formula	space group	method	remark	predicted band gap [eV]
Mg3Ge2O6	R-3c	ML-HSE06 hybrid DFT	-	4.73
GaScZnO4	P4322	ML-HSE06 hybrid DFT	-	4.73
GaLiTeS	I212121	ML-HSE06 hybrid DFT	-	2.94
MoV5ZrCa2S14	Fm-3m	ML-HSE06 hybrid DFT	-	0.74
C8H8Cl2GeN2S2	C2/c	ML-HSE06 hybrid DFT	-	3.46
Ga11CsSb12	C2	ML-G0W0 with spin-orbit coupling	-	0.60
AlGeO3	R-3	ML-HSE06 hybrid DFT	-	5.11
InPtDy	Pnma	ML-HSE06 hybrid DFT	4f levels left out	0.00
AcSbTe	P3m1	ML-HSE06 hybrid DFT	-	0.30
PdZn23Se24	Cm	ML-HSE06 hybrid DFT	-	1.08
SnHgCs2S4	I-42m	ML-HSEsol	-	3.03
TeOs3W2S10	P21/m	ML-HSE06 hybrid DFT	-	0.43